ML estimates for known or invented materials (not simulated directly).

monoclinic Mg2AlTaN4 (Pc, monoclinic) by ML-r2SCAN meta-GGA (remark: without LO-TO splitting) => top optical phonon 842 cm⁻¹
monoclinic KHTeOCl4 (P2_1, monoclinic) by ML-r2SCAN meta-GGA (remark: without LO-TO splitting) => top optical phonon 3339 cm⁻¹
orthorhombic YHfTaO6 (P2_12_12_1, orthorhombic) by ML-HSE06 hybrid DFT (remark: without LO-TO splitting) => top optical phonon 844 cm⁻¹
monoclinic InBi5 (P2_1/m, monoclinic) by ML-r2SCAN meta-GGA (remark: without LO-TO splitting) => top optical phonon 125 cm⁻¹
BiHgAs (C2/m) by ML-r2SCAN+rVV10 (remark: without LO-TO splitting) => top optical phonon 195 cm⁻¹
monoclinic BaSr2(O2)3 (C2/m, monoclinic) by ML-r2SCAN meta-GGA (remark: without LO-TO splitting) => top optical phonon 943 cm⁻¹
trigonal C7H3N2CsS6 (P3_121, trigonal) by ML-r2SCAN+rVV10 (remark: without LO-TO splitting) => top optical phonon 3059 cm⁻¹
CaCu2ScGeTe4 (P1) by ML-r2SCAN+rVV10 (remark: without LO-TO splitting) => top optical phonon 231 cm⁻¹
tetragonal NaZnAs (P4/nmm, tetragonal) by ML-r2SCAN meta-GGA (remark: without LO-TO splitting) => top optical phonon 224 cm⁻¹
monoclinic Sr3Fe2WO9 (C2/m, monoclinic) by ML-r2SCAN+U (remark: without LO-TO splitting) => top optical phonon 857 cm⁻¹
triclinic ZnV2O2F8 (P-1, triclinic) by ML-r2SCAN meta-GGA (remark: without LO-TO splitting) => top optical phonon 1100 cm⁻¹
tetragonal copper magnesium tin sulfide (P-42m, tetragonal) by ML-r2SCAN meta-GGA (remark: without LO-TO splitting) => top optical phonon 368 cm⁻¹
monoclinic Sr2TiSiO6 (P2_1/m, monoclinic) by ML-r2SCAN+U (remark: without LO-TO splitting) => top optical phonon 988 cm⁻¹
monoclinic RuSb4 (P2_1/c, monoclinic) by ML-r2SCAN meta-GGA (remark: without LO-TO splitting) => top optical phonon 224 cm⁻¹
GeB8C3N8O8 (R-3m) by ML-r2SCAN meta-GGA (remark: without LO-TO splitting) => top optical phonon 2015 cm⁻¹
serrabrancaite (MnPO4·H2O) by ML-r2SCAN+U (remark: without LO-TO splitting) => top optical phonon 3250 cm⁻¹
rhombohedral RbLaO2 (R-3m, rhombohedral) by ML-r2SCAN meta-GGA (remark: without LO-TO splitting) => top optical phonon 421 cm⁻¹
monoclinic C5H10Cl2O2 (Cc, monoclinic) by ML-r2SCAN meta-GGA (remark: without LO-TO splitting) => top optical phonon 3088 cm⁻¹
orthorhombic Sr2Fe3O3Te2 (Pbam, orthorhombic) by ML-r2SCAN meta-GGA (remark: without LO-TO splitting) => top optical phonon 508 cm⁻¹
tetragonal Ca2Ti3O8 (P4/n, tetragonal) by ML-r2SCANh (remark: without LO-TO splitting) => top optical phonon 813 cm⁻¹
monoclinic V2OF5 (C2, monoclinic) by ML-PBEsol+U (remark: without LO-TO splitting) => top optical phonon 789 cm⁻¹
monoclinic YFeCrO5 (P2_1/c, monoclinic) by ML-r2SCAN+U (remark: without LO-TO splitting) => top optical phonon 746 cm⁻¹
Cs5Ta2Nb3O10F10 (Cm) by ML-r2SCAN meta-GGA (remark: without LO-TO splitting) => top optical phonon 954 cm⁻¹
orthorhombic CsHoGeSe4 (P2_12_12_1, orthorhombic) by ML-r2SCAN+rVV10 (remark: without LO-TO splitting) => top optical phonon 300 cm⁻¹
rhombohedral LaGa3Te3 (R-3, rhombohedral) by ML-r2SCAN+rVV10 (remark: without LO-TO splitting) => top optical phonon 190 cm⁻¹
monoclinic Ba7W4O19 (C2/m, monoclinic) by ML-r2SCAN+rVV10 (remark: without LO-TO splitting) => top optical phonon 878 cm⁻¹
triclinic Nd2TaNbO8 (P1, triclinic) by ML-r2SCAN meta-GGA (remark: without LO-TO splitting) => top optical phonon 857 cm⁻¹
hexagonal Ca3Hf(PN)3 (P6_3/m, hexagonal) by ML-r2SCAN meta-GGA (remark: without LO-TO splitting) => top optical phonon 1008 cm⁻¹
monoclinic CuInTeS (Cc, monoclinic) by ML-r2SCAN+rVV10 (remark: without LO-TO splitting) => top optical phonon 296 cm⁻¹
tetragonal CuGa2AsSe2 (I-4m2, tetragonal) by ML-r2SCAN meta-GGA (remark: without LO-TO splitting) => top optical phonon 270 cm⁻¹
monoclinic dysprosium orthovanadate (P2/c, monoclinic) by ML-r2SCAN0 (remark: without LO-TO splitting) => top optical phonon 900 cm⁻¹
La2ZnGaC2 (Amm2) by ML-r2SCAN meta-GGA (remark: without LO-TO splitting) => top optical phonon 1173 cm⁻¹